These calculated values have been blurred a little, so none is exact

tetragonal STO (#140), vanadium hopping between interstitial positions, q = +5 by approximate DFT (r2SCAN) => three-dimensional migration energy 2.29 eV
silicon, As on the Si sublattice immediately neighbouring one Cl atom in an interstitial position by approximate HSE06 => binding energy when E_F lies at the valence band's top -0.27 eV
rhombohedral perovskite LaAlO3, Sr substituting for La paired with Sr replacing a La atom by approximate HSE06 => binding energy, neutral complex from neutral partners 0.91 eV
low quartz (SiO2), complex of S at a site normally held by O and one Al atom in place of a host Si atom at nearest-neighbour separation by approximate HSE06 => binding energy (positive if they attract) (Al_Si(-1) + S_O(0) → Al_Si–S_O(-1)) 0.22 eV
hafnon, HfSiO4, F on the O sublattice directly beside one F atom in place of a host O atom by approximate HSE06 (remark: some electrons of F_O–F_O(-4) may be the host's own; the host may rearrange around F_O(-1)) => complex binding energy, F_O(-1) + F_O(-1) + 2 e⁻ → F_O–F_O(-4) 0.33 eV
α-Al2O3 (R-3c), complex of substitutional Ca on the Al sublattice and a N atom occupying an O site by approximate HSE06 => complex binding energy, Ca_Al(-1) + N_O(+1) → Ca_Al–N_O(0) 1.01 eV
wurtzite AlN, B on Al's site next to a vacancy of N by approximate HSE06 (remark: B_Al–v_N can rearrange into a lower defect) => binding energy, neutral complex from neutral partners 0.9 eV
monoclinic HfO2 (P21/c), single Li interstitial paired with substitutional La on the Hf site at nearest-neighbour distance by approximate HSE06 => fixed-charge binding energy (q = 0) 0.09 eV
zinc-blende ZnS (F-43m), S vacancy by approximate HSE06 => -1/-2 level relative to the VBM 2.53 eV
cubic diamond (C), C vacancy by approximate HSE06 => energy of the +2/+1 transition above the valence band top 0.09 eV
beta-Ga2O3, complex of Ca in place of one Ga atom and Mg on the Ga site by approximate HSE06 => equilibrium binding energy at the conduction band's bottom -0.63 eV
cubic Sc2O3 (Ia-3), complex of aluminum substituting for scandium and a N_O substitution by approximate HSE06 (remark: Al_Sc–N_O(+5) can rearrange into a lower defect; the host may rearrange around Al_Sc–N_O(+5)) => +5/+4 charge-state transition energy above the VBM 0.19 eV